Surrogate-model predictions

## orthorhombic CaCl$_{2}$(010)/trigonal Mg$_{3}$Nb$_{6}$O$_{11}$(0001) interface
ML-predicted r2SCAN+rVV10 results
work of separation: 0.71 J/m²